Estimated by a model fitted to DFT

| formula | space group | system | theory | migration barrier [eV] |
|---|---|---|---|---|
| 4H-CSi | P63mc | migration of the O_{C}–V_{C} pair, 1- charge state | ML-predicted r2SCAN meta-GGA | 3.47 |